Q: What does ML-DFT (r2SCAN) give for CuAl3S2Se2 (#115)?
A: The highest e31,f under substrate clamping is 0.053 C/m².

Q: What does ML-DFT (r2SCAN) give for SbSeO4 (#9)?
A: The highest e31,f under substrate clamping is 1.46 C/m².

Q: What does ML-r²SCAN+rVV10 and r²SCAN give for Sr6As4P (#1)?
A: The highest e31,f under substrate clamping is 0.238 C/m².

Q: What does ML-DFT (r2SCAN) give for Tb3TaO7 (#20)?
A: The highest e31,f under substrate clamping is 0.276 C/m².

Q: What does ML-DFT (r2SCAN) give for Zr2Pt2GaBi (#122)?
A: The highest e31,f under substrate clamping is 0.090 C/m².

Task: estimate the ML-DFT (r2SCAN) result for AgCu2BO4 (#121).
Answer: highest e31,f under substrate clamping 0.37 C/m²

Task: estimate the ML-DFT (r2SCAN) result for LaTiSbO6 (P312).
Answer: highest e31,f under substrate clamping 0.347 C/m²

Q: What does ML-r²SCAN+U and HSE06 give for MgCrTi(PO4)3 (#161)?
A: The highest e31,f under substrate clamping is 0.087 C/m².

Q: What does ML-DFT (r2SCAN) give for AgHSeO3 (#19)?
A: The highest e31,f under substrate clamping is 0.190 C/m².

Task: estimate the ML-DFT (r2SCAN) result for AcTeO4 (#5).
Answer: highest e31,f under substrate clamping 1.15 C/m²

Task: estimate the ML-DFT (r2SCAN) result for Cd3BeS8 (#146).
Answer: highest e31,f under substrate clamping 0.55 C/m²

Q: What does ML-DFT (r2SCAN) give for Mg2TeS (#8)?
A: The highest e31,f under substrate clamping is 0.257 C/m².

Task: estimate the ML-r²SCAN+rVV10 and r²SCAN result for Be4Se3S (#80).
Answer: highest e31,f under substrate clamping 0.221 C/m²

Q: What does ML-DFT (r2SCAN) give for Ba12ZnSn4SbP13 (#9)?
A: The highest e31,f under substrate clamping is 0.206 C/m².

Q: What does ML-DFT (r2SCAN) give for Mg2InNbO6 (#146)?
A: The highest e31,f under substrate clamping is 1.15 C/m².

Q: What does ML-r²SCAN+rVV10 and r²SCAN give for LiHgBr3 (#152)?
A: The highest e31,f under substrate clamping is 0.152 C/m².

Task: estimate the ML-r²SCAN+rVV10 and r²SCAN result for Ca5Sn4Ge6As10 (P42mc).
Answer: highest e31,f under substrate clamping 0.184 C/m²

Task: estimate the ML-r²SCAN+rVV10 and r²SCAN result for Mg2HgCdSe4 (I-42m).
Answer: highest e31,f under substrate clamping 0.305 C/m²

Task: estimate the ML-r²SCAN+U result for CoInSeO6 (#149).
Answer: highest e31,f under substrate clamping 0.37 C/m²

Q: What does ML-r²SCAN+rVV10 and r²SCAN give for Ag2In2TeSe3 (#5)?
A: The highest e31,f under substrate clamping is 0.289 C/m².

Q: What does ML-r²SCAN+U and HSE06 give for Zr9VO20 (#1)?
A: The highest e31,f under substrate clamping is 0.62 C/m².

Q: What does ML-r²SCAN+rVV10 and r²SCAN give for In5As3Se3 (Pmm2)?
A: The highest e31,f under substrate clamping is 0.224 C/m².

Task: estimate the ML-r²SCAN+rVV10 and r²SCAN result for Mg5TeSe4 (#156).
Answer: highest e31,f under substrate clamping 0.38 C/m²

Q: What does ML-DFT (r2SCAN) give for PdSnSe (#198)?
A: The highest e31,f under substrate clamping is 0.132 C/m².